Estimates, from a fitted model

# ML-estimated thermal expansion coefficient [10⁻⁶/K]; ML-estimated Debye temperature [K]; ML-estimated average atomic volume [Å³]
KY(MoO₄)₂: 14, 321, 14.64
Al6As: 15, 412, 18.42
Pb0.4Ba0.6Cl2O6: 32, 218, 15.76
Y0.95Sc0.05F3: 15, 442, 12.35
Ni₂GeS₄: 13, 354, 16.72
SiPd3O8: 6.6, 514, 10.17
As₂Se₀.₁S₄.₉: 23, 196, 24.9
Nb2GaEu3: 17, 192, 27.5
Cu₄Eu₂Na₅Sb₇Si: 24, 207, 25.4
Zr(TeS₄)₂: 15, 205, 25.3
Tb₃SMg: 12, 245, 26.0
P63/mmc Zr2AlN: 7.8, 539, 16.02
Ca(AsO₂)₂: 17, 315, 15.58
Cs₉LiFe₃Br₁₆: 31, 127, 36.9
Ti₂.₄Ta₂.₆AlC₄: 8, 542, 12.01
Fd3̄m Ni₁.₉₂Mn₀.₀₈SiO₄: 9, 694, 9.35